Surrogate-model predictions

ML-predicted r2SCAN+rVV10 predicts that a ScGe2(010)/RuO2(100) junction has a work of separation of 3.78 J/m².

ML-predicted r2SCAN+rVV10 predicts that an Ir3Si(110)/MoSi2(110) junction has a work of separation of 5.16 J/m².

ML-predicted r2SCAN+rVV10 gives a BaMoO3(100)/VP(10-10) junction a work of separation of 1.2 J/m².

ML-predicted r2SCAN+rVV10 gives Ta-ended Ta2N(10−11) covered by Zn(0001) (remark: this method has passed no lab check, and failed one on pairs that react) a work of separation of 3.43 J/m².

ML-predicted r2SCAN+rVV10 predicts that Fd-3m HfMo2(110) on Fd-3m Bi2Ir2O7(110) has a work of separation of 4.9 J/m².

ML-predicted r2SCAN+rVV10 predicts that a PtAl(111)/CdF2(111) junction (remark: this method failed a lab check: work of separation) has a work of separation of 1.11 J/m².

ML-predicted r2SCAN+rVV10 predicts that Pm-3m HoTl(100) on P63/mmc Co(0001) has a work of separation of 3.37 J/m².

ML-predicted r2SCAN+rVV10 predicts that a tetragonal MoO2(101)/NiSb(10-10) junction has a work of separation of 1.24 J/m².

ML-predicted r2SCAN+rVV10 predicts that a Cr3C(001)/NbC(100) junction has a work of separation of 4.08 J/m².

ML-predicted r2SCAN+rVV10 gives Fm-3m Au(111) on Fd-3m La2Hf2O7(110) (remark: this method failed a lab check: work of separation) a work of separation of 0.67 J/m².

ML-predicted r2SCAN+rVV10 predicts that MgAl2O4(001) covered by Ag(001) (remark: this method failed a lab check: a work of adhesion's change between two substrates) has a work of separation of 0.72 J/m².

ML-predicted r2SCAN+rVV10 gives a Cu3Al(100)/YbSi2(11-21) junction a work of separation of 2.33 J/m².

ML-predicted r2SCAN+rVV10 gives a RhTe(10-10)/Pt(100) junction a work of separation of 2.39 J/m².

ML-predicted r2SCAN+rVV10 predicts that a ScAl3(100)/CaAg(001) junction has a work of separation of 1.95 J/m².

ML-predicted r2SCAN+rVV10 gives a La2O2Te(101)/Sm2O2Te(101) junction a work of separation of 1.75 J/m².

ML-predicted r2SCAN+rVV10 gives a Zn2SnO4(001) [spinel (100)]/BaZrO3(100) junction a work of separation of 1.91 J/m².